NaBaCa (P4/nmm) was studied in ML-r2SCAN meta-GGA, where its electron-phonon resistivity at 300 K equals 40 μΩ·cm.
Within ML-r2SCAN meta-GGA, the (001) surface of Pd3Sn2Sb (Pnma) is found to have an E_ads(H) from r2SCAN of 0.0 eV.
Within ML-r2SCAN meta-GGA, the CdS(10-10)–NbSi2 interface is found to have a γ_int of 1.4 J m⁻².
Within ML-r2SCAN meta-GGA, K2Si4O9 (P63/m) is found to have a high-frequency dielectric constant ε∞ of 2.6.